Estimates, from a fitted model

# ML-estimated enthalpy of formation from the elements [eV/atom]; ML-estimated shear modulus G [GPa]; ML-estimated bulk modulus [GPa]; ML-estimated thermal conductivity k [W/(cm K)]
aluminum sulfide (AlS₃) = -0.9, 17.9, 26, 0.034
Cu₆Sb₄Nb₉ = -0.24, 68, 150, 0.14
N₃Cl (chlorine azide) = 0.56, 4.35, 7.1, 0.026
HgRu2 = 0.28, 71, 190, 0.27
ZnTeO4 = -1.4, 73, 160, 0.11
Sr3N2 = -0.70, 27.1, 61, 0.024
rubidium copper bromide (Rb₄CuBr₆) = -1.6, 5.8, 14, 0.0068
Cu₀.₉₇₅Ga₀.₀₁₆Si₀.₄O₃.₆₀₁ = -0.9, 17.0, 29, 0.054
Be2TeSe4 = -0.52, 21.1, 30, 0.017
rubidium gallium phosphide (Rb₆Ga₃P₅) = -0.56, 11.0, 23, 0.015
Fd-3m EuSn2 = -0.65, 24.1, 46, 0.11
YBrO = -3.3, 27.1, 43, 0.039
cadmium scandium oxide (CdSc₃O) = -1.5, 71, 110, 0.19
CeH₁₂Cl₃O₆ = -1.4, 12.0, 24, 0.018
Rb₇AsS₆ = -1.2, 7.3, 17, 0.0067
SrGeN2 = -0.79, 50.0, 120, 0.068
monoclinic Mn₂Yb₅ intermetallic (No. 15) = -0.06, 16.1, 28, 0.014
Y₃Mn₃HO₁₀ = -2.8, 73, 170, 0.029
YTa₂ intermetallic = 0.01, 35.0, 110, 0.11
SiH₃N = -0.32, 7.2, 9, 0.056
P4/mmm Cs2PdBr4 = -1.4, 5.2, 11, 0.0080
Na₇Al₂ intermetallic = 0.03, 4.83, 12, 0.24
lithium lanthanum oxide (LiLaO₂) = -3.1, 52, 100, 0.029
Sc₃Pd₄ intermetallic = -0.9, 36.0, 130, 0.21